ML-r²SCAN+rVV10 gives C7H9N3O in P2_1/c a compression modulus of 14 GPa.

ML-HSE06 hybrid DFT gives the Zn vacancy in ZnSe in P6_3mc (remark: further charges may be stable) a (0/-) level relative to the valence band maximum of 0.6 eV.

ML-r²SCAN+rVV10 with HSE06 band edges predicts that the KO(110)/Ca2Ga2O5(010) interface has a valence band offset E_v(film) − E_v(substrate) of 1.0 eV.

ML-r²SCAN+rVV10 predicts that a film of TiAl3(101) on HoRh(111) (remark: this method failed a lab check) has an interface separation energy of 3.9 J/m2.

ML-r2SCAN meta-GGA predicts that SiSn3Ge in R-3 has a bare plasma frequency ω_pl of 1.3 eV.

ML-r²SCAN with HSE06 band edges gives the 3C-SiC(110)/TaGe2 interface (remark: this method failed a lab check) a Schottky barrier to the conduction band of 0.6 eV.

ML-r2SCAN meta-GGA predicts that GaGeTe5Pt5 in P-4 has an average linear thermal expansivity at T = 300 K of 8 ppm/K.

ML-HSE06 hybrid DFT predicts that a Mo2Fe3O9(1 0 0) slab in P2_1 (from the bulk band edges) has an ionization potential of 6.3 eV.

ML-r2SCAN meta-GGA predicts that non-crystalline Mo0.55Al0.3Si0.15 (remark: a learned potential made the glass) has a per-atom formation energy of -0.1 eV per atom.

ML-DFT (PBEsol) gives ZrRhCu2 in P-3m1 an E_form of -0.4 eV per atom.

ML-r²SCAN+rVV10 predicts that Au2HgSe2 in C2/m has a modulus of elasticity in shear of 9 GPa.

ML-r2SCAN meta-GGA gives an OsNb2B2(1 0 2) slab in P4/mnc a WF of 4.4 eV.

ML-r2SCAN meta-GGA predicts that the (001) surface of GaSnO4 in P21/c (from the bulk band edges) has an ionization potential of 7.3 eV.

ML-r2SCAN meta-GGA predicts that Ca2Cu2Mo2P2S9 in P213 has a total (electronic + ionic) dielectric constant of 11.

an ML model of the study of adsorption in HSE06 (starting from r²SCAN's structures) gives the (-221) surface of Li2Ti3Al7Sn2RhO23 in P1 a NH3 adsorption energy (HSE06) of -2.0 eV.

ML-r2SCAN meta-GGA gives the (02-21) surface of Gd2SiO5 in R3 (from the bulk band edges) an ionization potential of 6.4 eV.